Estimates, from a fitted model

ML-estimated E_g [electron volts]
CaGd2MgO5 is 5.45
Ga2Bi2I2O5 is 2.54
Cs3BiSe4 is 1.60
Cu0.3Mn0.7SeO3 is 2.84
GaBi0.01As0.99 is 1.29
GaN0.9997C0.0003 is 3.37
SrTlNb0.95Ru0.05O4 is 2.77
Mn0.21Zn0.79SiN2 is 3.94
Os0.94Ir0.06Se2 is 1.09
Hf0.093Zr1.767CuS4 is 1.15
Na3BiS4 is 1.98
CuI2 is 1.48
NdEr0.05Sc0.95O3 is 5.53
GaAs0.85Bi0.15 is 0.60
SeNiGe is 0.39
Cl2O2 is 4.73